These calculated values have been blurred a little, so none is exact

At the approximate HSE06 level, a chlorine substitutional on oxygen neighboring a strontium substitutional on zirconium (Cl_O–Sr_Zr) in monoclinic zirconium oxide shows a charge-state transition level (-/2-) under the CBM of -0.67 eV.
According to approximate HSE06, a molybdenum substitutional on tungsten neighboring the tungsten vacancy (Mo_W–V_W) in 2H-tungsten(IV) selenide (P6_3/mmc) has a binding energy of the complex (positive means attraction) for Mo_W⁰ + V_W⁰ → (Mo_W-V_W)⁰ of -0.02 eV.
According to approximate HSE06, the hafnium vacancy neighboring an interstitial hydrogen atom (V_Hf–H_i) in polar orthorhombic hafnium dioxide (Pca2_1) (remark: the host may rearrange around v_Hf–H_i(+1); the host may rearrange around v_Hf–H_i(0)) has a charge-state transition level (+/0) referenced to the VBM of 1.24 eV.
At the approximate HSE06 level, Mg on Ga's site next to a vacancy of Ga in wurtzite GaN (P63mc) (remark: Mg_Ga–v_Ga can rearrange into a lower defect) shows a charge-state transition level (-/2-) under the CBM of 1.52 eV.
According to approximate HSE06, a silicon substitutional on boron neighboring an interstitial hydrogen atom (Si_B–H_i) in h-boron nitride (P6_3/mmc) has a binding energy of the complex (positive means attraction) for Fermi energy at the valence band edge of -0.74 eV.
According to approximate HSE06, a magnesium substitutional on silicon neighboring an interstitial hydrogen atom (Mg_Si–H_i) in 4H-carborundum has a binding energy of the complex (positive means attraction) for Fermi energy at mid-gap of 2.64 eV.
At the approximate HSE06 level, an aluminum-vacancy complex (Al_Ge–V_Ge) in germanium-I shows a binding energy of the complex (positive means attraction) for Fermi energy at the conduction band edge of 0.29 eV.
According to approximate HSE06, a nitrogen substitutional on arsenic neighboring a selenium substitutional on arsenic (N_As–Se_As) in cubic gallium(III) arsenide has a binding energy of the complex (positive means attraction) for Fermi energy at the valence band edge of -0.14 eV.
At the approximate HSE06 level, a gallium substitutional on hafnium neighboring the oxygen vacancy (Ga_Hf–V_O) in HfZrO4 (hafnium zirconate) (Pc) (an ordered alloy) shows a binding energy of the complex (positive means attraction) for Ga_Hf⁻ + V_O⁰ → (Ga_Hf-V_O)⁻ of 1.04 eV.
At the approximate HSE06 level, substitutional boron neighboring an interstitial carbon atom (B_Si–C_i) in c-elemental silicon shows a binding energy of the complex (positive means attraction) for B_Si⁻ + C_i⁺ + h⁺ → (B_Si-C_i)⁺ of 1.86 eV.
At the approximate HSE06 level, Hf on Y's site next to N on O's site in cubic Y2O3 (Ia-3) shows a charge-state transition level (3+/+) referenced to the VBM of 1.59 eV.
At the approximate HSE06 level, Si on C's site next to Sn on C's site in C (Fd-3m) shows a charge-state transition level (+/0) referenced to the VBM of 1.26 eV.
At the approximate HSE06 level, a hafnium substitutional on lanthanum neighboring an yttrium substitutional on lanthanum (Hf_La–Y_La) in hexagonal lanthanum(III) oxide (P-3m1) (remark: a level of Y_La(-1) may be missing) shows a binding energy of the complex (positive means attraction) for Fermi energy at the conduction band edge of -0.38 eV.
According to approximate HSE06, a germanium substitutional on silicon neighboring a phosphorus substitutional on silicon (Ge_Si–P_Si) in β-trisilicon tetranitride has a binding energy of the complex (positive means attraction) for Fermi energy at mid-gap of 0.14 eV.
According to approximate r²SCAN, S migration by the vacancy mechanism in SnO (P4/nmm) (tetragonal, on O's site, paired with a vacancy of O, charge 0) (remark: The lowest form's or the saddle's largest moves, in the smaller cell and then in HSE06, add up to over 0.8 Å, so HSE06's value is less sure) has a migration barrier in the (0 0 1) plane of 0.95 eV.
According to approximate HSE06, an iron substitutional on gallium (Fe_Ga) in β-gallia has a charge-state transition level (+/0) referenced to the VBM of 0.62 eV.
At the approximate HSE06 level, diffusion of the S_O-V_O complex in α-quartz germanium oxide (charge state 0) (remark: The program warned of excitonic_instability at the lowest form or on the highest hop, so an electronic state may not be the lowest; At the highest saddle the closed shell isn't the lowest electronic state) shows a migration energy along [0 0 1] of 3.69 eV.
According to approximate HSE06, a fluorine substitutional on oxygen neighboring a zirconium substitutional on scandium (F_O–Zr_Sc) in cubic scandium(III) oxide (Ia-3) has a charge-state transition level (0/-) under the CBM of 0 eV.
At the approximate HSE06 level, Hf on Al's site next to Zr on Al's site in wurtzite AlN (P63mc) shows a charge-state transition level (0/-) referenced to the VBM of 5.04 eV.
According to approximate HSE06, an oxygen substitutional on fluorine neighboring the fluorine vacancy (O_F–V_F) in CaF2 (calcium difluoride) (Fm-3m) has a binding energy of the complex (positive means attraction) for neutral pair from neutral constituents of 3.94 eV.
According to approximate HSE06, a phosphorus substitutional on silicon neighboring a tin substitutional on germanium (P_Si–Sn_Ge) in zinc blende SiGe (F-43m) (an ordered alloy) (remark: P_Si–Sn_Ge(+1) can rearrange into a lower defect; P_Si(+1) can rearrange into a lower defect; Sn_Ge(0) can rearrange into a lower defect) has a binding energy of the complex (positive means attraction) for Fermi energy at the conduction band edge of 0.14 eV.
According to approximate HSE06, a lanthanum substitutional on aluminum neighboring a zirconium substitutional on aluminum (La_Al–Zr_Al) in corundum (aluminium oxide) has a binding energy of the complex (positive means attraction) for La_Al²⁺ + Zr_Al⁺ → (La_Al-Zr_Al)³⁺ of -0.68 eV.
At the approximate HSE06 level, a beryllium substitutional on gallium neighboring the gallium vacancy (Be_Ga–V_Ga) in zinc blende gallium(III) antimonide (remark: Be_Ga–v_Ga(-1) may not be converged) shows a binding energy of the complex (positive means attraction) for neutral pair from neutral constituents of -0.28 eV.
According to approximate HSE06, a silver substitutional on zinc neighboring the oxygen vacancy (Ag_Zn–V_O) in B4 zinc(II) oxide has a charge-state transition level (2+/+) referenced to the VBM of 0.3 eV.